{"formula": "Si5Te24W15S16", "sg": "Fdd2, No. 43", "xc": "ML-r2SCAN and r2SCAN+rVV10", "electronic permittivity": 11}
{"formula": "Cu(111)/HfSiO4(100)", "xc": "ML-r2SCAN+rVV10 with HSE06 band edges", "electron barrier [eV]": 2.7}
{"formula": "interface between La3Sn7 and c-BN(001)", "xc": "ML-r2SCAN with HSE06 band edges", "remark": "this method failed a lab check", "electron barrier [eV]": 3.7}
{"formula": "Be(0001)/Ti-ended PbTiO3(100)", "xc": "ML-r2SCAN+rVV10 with HSE06 band edges", "electron barrier [eV]": 0.8}